Estimated by a model fitted to DFT

## P-62m CaAgAs(0001) on P-3m1 SrMg2N2(0001)
ML-predicted r2SCAN+rVV10 results
work of separation: 0.78 J/m²

## CdCN$_2$(01$\bar{1}$2)/SrWO$_4$(001) junction
ML-predicted r2SCAN+rVV10 results
work of separation: 0.61 J/m²